# ML estimates for real and hypothetical materials (not first-principles results)

compound  symmetry  case  theory  formation energy [eV]
C16H21BrO  P2_1, #4  neutral missing O atom (V_O), O-rich growth conditions  ML-r2SCAN meta-GGA  3.05
LaSc3O6  P212121  neutral O vacancy, O-rich  ML-r2SCAN meta-GGA  6.67
Li2HfN2  Pmma, #51  neutral missing N atom (V_N), N-rich growth conditions  ML-r2SCAN meta-GGA  4.26
CaDy2O4  Pnma, #62  neutral missing O atom (V_O), O-rich growth conditions  ML-r2SCAN meta-GGA  6.98